Approximate values from a learned model for materials that may not exist (not simulated directly):

ML-r²SCAN with HSE06 band edges run on Pd2Ga/AlP (001) (remark: this method failed a lab check) finished: n-type Schottky barrier height = 0.86 eV
ML-r²SCAN with HSE06 band edges run on ZrNi/N-terminated diamond (111) (remark: this method failed a lab check) finished: n-type Schottky barrier height = 1.72 eV
ML-r²SCAN with HSE06 band edges run on Mg3La/AlSb (001) (remark: this method failed a lab check) finished: n-type Schottky barrier height = 0.60 eV
ML-r²SCAN with HSE06 band edges run on Ca5Au3 on SiGe(110) (remark: this method failed a lab check) finished: n-type Schottky barrier height = 0.69 eV
ML-r²SCAN with HSE06 band edges run on ZrRu/CdSe (10-10) (remark: this method failed a lab check) finished: n-type Schottky barrier height = -0.24 eV
ML-r²SCAN with HSE06 band edges run on ScIr/β-Ga2O3 (100) (remark: this method failed a lab check) finished: n-type Schottky barrier height = 0.08 eV
ML-r²SCAN with HSE06 band edges run on Nb3Te/GaN (0001) (remark: this method failed a lab check) finished: n-type Schottky barrier height = 0.64 eV
ML-r²SCAN with HSE06 band edges run on Sc2Sb/3C-SiC (110) (remark: this method failed a lab check) finished: n-type Schottky barrier height = 0.46 eV
ML-r²SCAN with HSE06 band edges run on ErPt2/diamond (111) (remark: this method failed a lab check; 4f levels left out) finished: n-type Schottky barrier height = 4.15 eV
ML-r²SCAN with HSE06 band edges run on NbGa3/Ge (110) (remark: this method failed a lab check) finished: n-type Schottky barrier height = 0.55 eV
ML-r²SCAN with HSE06 band edges run on BeCo on β-Ga2O3(-201) (remark: this method failed a lab check) finished: n-type Schottky barrier height = -0.29 eV
ML-r²SCAN with HSE06 band edges run on WIr on Ga2AsSb(001) (remark: this method failed a lab check) finished: n-type Schottky barrier height = 0.17 eV
ML-r²SCAN with HSE06 band edges run on ZrIr2/BP (001) (remark: this method failed a lab check) finished: n-type Schottky barrier height = 1.04 eV
ML-r²SCAN with HSE06 band edges run on PtSn on ZnO(0001) (remark: this method failed a lab check) finished: n-type Schottky barrier height = -0.06 eV
ML-r²SCAN with HSE06 band edges run on Ti2N on 3C-SiC(110) (remark: this method failed a lab check) finished: n-type Schottky barrier height = 0.49 eV
ML-r²SCAN with HSE06 band edges run on ScZn/Si (111), with Se segregated at the interface (remark: this method failed a lab check) finished: n-type Schottky barrier height = 0.27 eV